Estimated by a model fitted to DFT

1. alpha-Al2O3 (space group R-3c), Be on Al's site next to Be on Al's site: surrogate DFT-HSE06 binding energy E_b (neutral defects, positive if bound) 0.83 eV
2. HfO2 (space group Pca2_1), Ti dopant on a Hf site complexed with an I dopant on an O site: ML-predicted DFT-HSE06 binding energy E_b (Fermi energy at the conduction band edge, positive if bound) 0.69 eV
3. monoclinic ZrO2, Ti dopant on a Zr site complexed with a Cd dopant on a Zr site: surrogate DFT-HSE06 binding energy E_b (Cd_Zr^{-2} + Ti_Zr^{0} → (Cd_Zr–Ti_Zr)^{-2}, positive if bound) 0.29 eV
4. wurtzite GaN (space group P6_3mc), Na at an interstitial site complexed with a Si dopant on a N site: estimated DFT-HSE06 (remark: shallow levels aren't counted) double donor level (+2/+1) above E_v 0.76 eV